Estimates for ideal, clean interfaces

Within ML-predicted r2SCAN+rVV10, K(110) on VB(111) (CrB structure) (remark: this method has passed no lab check, and failed one on pairs that react) is found to have a work of separation of 1.09 J m⁻².
rhombohedral InF3(01-12) covered by α2-Ti3Al(0001) was studied in ML-predicted r2SCAN+rVV10 (remark: this method failed a lab check: work of separation), where its work of separation equals 2.82 J m⁻².
Within ML-predicted r2SCAN+rVV10, fcc Pt(111) covered by hexagonal YGa2(11-20) is found to have a work of separation of 4.24 J m⁻².
trigonal Nd2O2Se(01-11) covered by tetragonal BaNb4O6(100) was studied in ML-predicted r2SCAN+rVV10 (remark: this method failed a lab check: work of separation), where its work of separation equals 1.58 J m⁻².
Within ML-predicted r2SCAN+rVV10, PbFCl-type NdOCl(001) covered by orthorhombic PdP2O6(010) is found to have a work of separation of 0.5 J m⁻².
the interface between Pt(111) and La2SiO5(−101) (X1 oxyorthosilicate structure) was studied in ML-predicted r2SCAN+rVV10 (remark: this method failed a lab check: a work of adhesion's change between two substrates), where its work of separation equals 1.17 J m⁻².
P4/mbm Ta3B2(110) on Pnma PtSi(101) was studied in ML-predicted r2SCAN+rVV10, where its work of separation equals 4.27 J m⁻².
Within ML-predicted r2SCAN+rVV10, rhombohedral IrF3(01-12) covered by orthorhombic W2C(010) (remark: this method failed a lab check: work of separation) is found to have a work of separation of 3.21 J m⁻².
hexagonal Ho(0001) covered by cubic HoTe(100) was studied in ML-predicted r2SCAN+rVV10, where its work of separation equals 1.44 J m⁻².
Cmcm BaPd(111) on Pnma NiSi(111) was studied in ML-predicted r2SCAN+rVV10, where its work of separation equals 2.52 J m⁻².
I4/mcm SrS2(112) on Fm-3m CoO(100) was studied in ML-predicted r2SCAN+rVV10, where its work of separation equals 1.07 J m⁻².
orthorhombic CoB(210) covered by tetragonal TiAl(001) was studied in ML-predicted r2SCAN+rVV10, where its work of separation equals 5.16 J m⁻².